BiSbPbS$_4$ has an ML-estimated E_g that is 2.37 eV.

CuGa$_{0.7}$Cr$_{0.3}$O$_2$ has an ML-estimated E_g that is 2.62 eV.

AlS has an ML-estimated melting point that is 1107 kelvins.

Tb5Te9 has an ML-estimated total thermal conductivity that is 0.184 W/(cm K).